glassy silicon-carbon (90 at.% Si and 10 at.% C, density 2.257 g/cm³)
functional: ML-r2SCAN meta-GGA
remark: a learned potential made the glass
static k value: 17.0

sodium niobate/lanthanum gallate on BaTiO3(001)
functional: an ML model of a dielectric-dependent hybrid + spin-orbit coupling
remark: this method failed a lab check
band offset CBM(LaGaO3) − CBM(NaNbO3): 2.19 eV

BeGeS2Cl2 (space group I41/a)
functional: ML-r2SCAN meta-GGA
bulk modulus K: 12.0 GPa

scandium phosphide on gallium arsenide (001)
functional: ML-r2SCAN meta-GGA
specific interfacial energy: 0.68 J/m²